Estimated by a model fitted to DFT

* C-type yttria, O-site Cl complexed with Y-site Si (ClO–SiY): estimated HSE06 hybrid DFT binding energy (positive if they attract) (Cl_O(+1) + Si_Y(+1) → Cl_O–Si_Y(+2)) 0.93 eV
* monoclinic hafnia (P2$_{1}$/c), Hf-site Nb complexed with Hf-site W (NbHf–WHf): ML-HSE06 hybrid DFT (remark: shallow levels aren't counted) transition level above valence band (0/-1) 4.49 eV
* diamond (carbon), Zn at a substitutional site complexed with the Na interstitial (Zn$_{\mathrm{C}}$–Na$_{\mathrm{i}}$): ML-predicted HSE06 hybrid DFT binding energy (positive if they attract) (Zn_C(-1) + Na_i(+1) → Zn_C–Na_i(0)) 2.35 eV
* zinc-blende aluminum arsenide, Al-site Be complexed with Al-site Sn (BeAl–SnAl): ML-HSE06 hybrid DFT binding energy (positive if they attract) (Be_Al(-1) + Sn_Al(+1) → Be_Al–Sn_Al(0)) 0.39 eV
* w-aluminum nitride, Al-site Mg complexed with the vanadium interstitial: estimated HSE06 hybrid DFT (remark: shallow levels aren't counted) transition level below conduction band (+2/+1) 3.46 eV
* beta-silicon nitride (P6$_{3}$/m), Si-site P complexed with Si-site Y (PSi–YSi): ML-estimated HSE06 hybrid DFT binding energy (positive if they attract) (P_Si(-1) + Y_Si(-1) → P_Si–Y_Si(-2)) 0.13 eV
* zinc-blende SiGe (F$\bar{4}$3m), Ge-site In complexed with Si-site Pt (InGe–PtSi), ordered alloy phase: ML-predicted HSE06 hybrid DFT binding energy (positive if they attract) (In_Ge(-1) + Pt_Si(+1) → In_Ge–Pt_Si(0)) 0.72 eV
* calcium fluoride (Fm$\bar{3}$m), Ca-site Ge complexed with F-site N (GeCa–NF): ML-predicted HSE06 hybrid DFT (remark: shallow levels aren't counted) transition level above valence band (+4/+3) 1.56 eV